Approximate values from a learned model (not first-principles results)

formula, space group, case, method, remark, result
TmReC2, "P63/mmc, #194", (10-10) surface plane, ML-r²SCAN, -, surface energy 2.36 J/m²
amorphous Si82La18 oxynitride with 32% N, -, -, an ML model of a learned potential, -, density 3.39 g/cm³
HfTe2/SnS2 monolayer junction, -, -, ML-r²SCAN+rVV10, -, unrelaxed work of separation 0.21 J/m²
BeFeF4, "Cmc21, #36", "neutral fluorine vacancy defect, F-rich", ML-r²SCAN+U, -, defect formation energy 6.27 eV
C14H16B2FeO4, "C2/m, #12", -, ML-r²SCAN+rVV10, -, hole mass 28.0 m_e
"(Al,Y)Ox-inserted amorphous SiO2/HfO2 (inserted cations: 75% Al, 25% Y)", -, -, ML-r²SCAN, a learned potential made the glass; this method failed a lab check; the HfO2 is largely crystalline, threshold shift -0.021 V
YPdAl, Pmma, -, ML-r²SCAN, -, energy of formation -0.87 eV per atom
"InAs0.125P0.875/GaSb heterostructure, strained to GaSb (110)", -, -, ML-HSE06 + SOC, this method failed a lab check, electron barrier from the first layer into the second 0.71 eV